ML-r2SCAN+rVV10 gives the In3CoP4Os2 (100) surface [I4mm] a work function Φ of 4.55 eV.

ML-r2SCAN+rVV10 gives a dilute Ga solute in Bi [R-3m] a solution enthalpy referenced to the pure solute element of 0.59 eV.

ML-r2SCAN predicts that Fe3Ni8Pt4 [P321] has a shear modulus G of 86 GPa.

ML-r2SCAN predicts that BaPa2O6 [P-3m1] (temp. 300 K) has a κ_L (isotopically pure) of 5.2 W m-1 K-1.

ML-r2SCAN predicts that MnCr4AgTe2S6 [P-31c] has an estimated band gap of 0.00 eV.

ML-HSE06 + spin-orbit coupling predicts that the ZnSe1−xTex (x = 0.75)/InxAl1−xAs (x = 0.4375) heterojunction, pseudomorphic on Zn0.25Cd0.75Se(001) (remark: this method failed a lab check) has a valence band discontinuity ΔE_v (positive if higher in ZnSe0.25Te0.75) of 0.06 eV.

ML-HSE06 predicts that Pb on Tl's site in CsTlTiSe3 [C2/m] (remark: further charges may be stable) has a (+/0) defect level above the top of the valence band of 1.72 eV.

ML-r2SCAN predicts that BaPd3Au2Cl8F8 [P21/c] (temp. 300 K) has a κ_L (isotopically pure) of 0.86 W m-1 K-1.

ML-r2SCAN+rVV10 with HSE06 band edges predicts that cubic Ni (111)/cubic In2O3 (100) (remark: this method failed a lab check) has an electron barrier height of -0.03 eV.

ML-r2SCAN+rVV10 with HSE06 band edges predicts that the CuAu (101)/NaTaO3 (001) interface has an electron barrier height of 0.45 eV.

ML-r2SCAN gives the (111) surface of MgTi3O6 [Ia-3] a work function Φ of 3.40 eV.

ML-r2SCAN+D4 predicts that GdF3 [P63/mmc] has an estimated band gap of 6.03 eV.

ML-r2SCAN+rVV10 predicts that a cubic FeNi3 (111)/orthorhombic NiB (110) stack (remark: this method failed a lab check) has a work of separation per unit area of 3.85 J m-2.

ML-HSE06 gives RbNa2AcBr6 [R3] an estimated band gap of 5.65 eV.

ML-r2SCAN predicts that the (111) surface of Ca2Rh5B4 [Fmmm] has a specific surface energy of 1.88 J m-2.

ML-r2SCAN gives amorphous SiO2/HfO2 with an oxide layer of 50% Ca and 50% Sc (remark: a learned potential made the glass; this method failed a lab check; the HfO2 is largely crystalline) a change in threshold voltage of -0.524 V.

ML-HSE06 predicts that the Sr5GeP2 (001) surface [Pnma] (from the bulk band edges) has an IP of 2.56 eV.

ML-HSE06 on a learned potential's paths gives Sr migration by the vacancy mechanism in SrPr2O4 [C2/m] (charge: 2, path: the easiest) a diffusion energy barrier of 0.92 eV.

ML-r2SCAN+rVV10 predicts that monolayer PtTe2 in contact with Pd (111) has a work of separation without relaxation of 1.93 J m-2.

ML-r2SCAN+rVV10 gives Ca2TiS4 [Pbam] an effective mass (holes) of 0.73 m₀.

ML-HSE06 + spin-orbit coupling predicts that the AlxGa1−xSb (x = 0.5)/InP1−xSbx (x = 0.375) heterojunction, pseudomorphic on GaSb(001) (remark: this method failed a lab check) has a valence band discontinuity ΔE_v (positive if higher in Al0.5Ga0.5Sb) of 0.19 eV.

ML-r2SCANh predicts that Pr2Ti3O9 [C2/m] (remark: 4f levels left out) has an estimated band gap of 3.35 eV.

ML-r2SCAN gives MnBeZn14Ge16As24P8 [P-1] a formation energy of -0.22 eV atom⁻¹.

ML-r2SCAN predicts that the MgMn7Nb10V2 (113) surface [P4/mmm] has a specific surface energy of 2.39 J m-2.